Rough figures, taken from calculations and perturbed at random

## monoclinic HfO2 [P21/c], La_Hf-H_i complex
approximate HSE06 results
(0/-2) level measured from the valence band maximum: 4.41 eV